Output of a DFT surrogate

amorphous Mo83Al17 oxynitride with 54% N by ML-r2SCAN+rVV10 (remark: a learned potential made the glass) -> ΔE_form -1.48 eV/atom
amorphous Si0.74Ba0.26OxNy (N/(N+O) = 0.34) by ML-r2SCAN+rVV10 (remark: a learned potential made the glass) -> ΔE_form -2.41 eV/atom
amorphous Al46Hf41Mg13 oxide by ML-r2SCAN+rVV10 (remark: a learned potential made the glass) -> ΔE_form -3.43 eV/atom
amorphous In0.7Zn0.16Ga0.14O1.42 by ML-r2SCAN+rVV10 (remark: a learned potential made the glass) -> ΔE_form -1.77 eV/atom
amorphous HfO2-Ta2O5 (26.6 mol% Ta2O5, balance HfO2) by ML-r2SCAN+rVV10 (remark: a learned potential made the glass) -> ΔE_form -3.42 eV/atom
amorphous TiO2-BaO (50 mol% BaO, balance TiO2) by ML-r2SCAN+rVV10 (remark: a learned potential made the glass) -> ΔE_form -3.35 eV/atom
amorphous H0.54Si0.29C0.17 (1.973 g/cc) by ML-r2SCAN+rVV10 (remark: a learned potential made the glass) -> ΔE_form 0.02 eV/atom
amorphous SnO2/Al2O3-doped ZnO (19.9 mol% SnO2 and 4.7 mol% Al2O3) by ML-r2SCAN+rVV10 (remark: a learned potential made the glass) -> ΔE_form -1.77 eV/atom
amorphous In2O3-ZrO2-Ga2O3 (27.6 mol% ZrO2 and 11.2 mol% Ga2O3, balance In2O3) by ML-r2SCAN+rVV10 (remark: a learned potential made the glass) -> ΔE_form -2.14 eV/atom
amorphous Mn41Mo32Si27 by ML-r2SCAN meta-GGA (remark: a learned potential made the glass) -> ΔE_form -0.04 eV/atom
amorphous Ti0.47Zr0.3Si0.23O2 by ML-r2SCAN+rVV10 (remark: a learned potential made the glass) -> ΔE_form -3.31 eV/atom
amorphous Co60Mo9P31 by ML-r2SCAN meta-GGA (remark: a learned potential made the glass) -> ΔE_form -0.23 eV/atom
amorphous Al0.53Ba0.34Si0.08Hf0.05OxNy (N/(N+O) = 0.36) by ML-r2SCAN+rVV10 (remark: a learned potential made the glass) -> ΔE_form -2.50 eV/atom
amorphous Si87Y10Mg3 oxynitride with 50% N by ML-r2SCAN+rVV10 (remark: a learned potential made the glass) -> ΔE_form -2.03 eV/atom
amorphous Mg0.92La0.08OxNy (N/(N+O) = 0.06) by ML-r2SCAN+rVV10 (remark: a learned potential made the glass) -> ΔE_form -2.75 eV/atom
amorphous La61Zr25Ni14 oxide by ML-r2SCAN+rVV10 (remark: a learned potential made the glass) -> ΔE_form -3.52 eV/atom
amorphous Co46Al41Te13 oxide by ML-r2SCAN+rVV10 (remark: a learned potential made the glass) -> ΔE_form -2.29 eV/atom
amorphous TiO2-P2O5-HfO2-SiO2 (9.8 mol% HfO2, 9.3 mol% P2O5 and 6.6 mol% SiO2, balance TiO2) by ML-r2SCAN+rVV10 (remark: a learned potential made the glass) -> ΔE_form -3.15 eV/atom
amorphous Se45W33Si14As8 oxide by ML-r2SCAN+rVV10 (remark: a learned potential made the glass) -> ΔE_form -1.80 eV/atom
amorphous Sn64Ta36 oxide by ML-r2SCAN+rVV10 (remark: a learned potential made the glass) -> ΔE_form -2.23 eV/atom
amorphous Ge37Sb30Se6Te27 by ML-r2SCAN+rVV10 (remark: a learned potential made the glass) -> ΔE_form 0.08 eV/atom
amorphous Bi2O3-PbO-TiO2 (30.5 mol% PbO and 16.8 mol% TiO2, balance Bi2O3) by ML-r2SCAN+rVV10 (remark: a learned potential made the glass) -> ΔE_form -1.53 eV/atom
amorphous Ge31As4Te31Se34 by ML-r2SCAN+rVV10 (remark: a learned potential made the glass) -> ΔE_form -0.06 eV/atom
amorphous Cu17Mo70Zr13 by ML-r2SCAN meta-GGA (remark: a learned potential made the glass) -> ΔE_form 0.26 eV/atom
amorphous Ge34P49Se17 by ML-r2SCAN+rVV10 (remark: a learned potential made the glass) -> ΔE_form 0.04 eV/atom
amorphous Ag61Se26Te13 by ML-r2SCAN+rVV10 (remark: a learned potential made the glass) -> ΔE_form -0.03 eV/atom
amorphous Si46As20Se26Te8 by ML-r2SCAN+rVV10 (remark: a learned potential made the glass) -> ΔE_form -0.08 eV/atom
amorphous ZnO-In2O3-GeO2 (23.5 mol% GeO2 and 17.6 mol% In2O3, balance ZnO) by ML-r2SCAN+rVV10 (remark: a learned potential made the glass) -> ΔE_form -1.68 eV/atom
amorphous Ga50Sn28In22 oxide by ML-r2SCAN+rVV10 (remark: a learned potential made the glass) -> ΔE_form -1.87 eV/atom
amorphous C76H11Si13 at 3.136 g/cm³ by ML-r2SCAN+rVV10 (remark: a learned potential made the glass) -> ΔE_form 0.53 eV/atom
amorphous Pb53Bi47 oxide by ML-r2SCAN+rVV10 (remark: a learned potential made the glass) -> ΔE_form -1.23 eV/atom
amorphous Mo69Cu19Si12 by ML-r2SCAN meta-GGA (remark: a learned potential made the glass) -> ΔE_form 0.18 eV/atom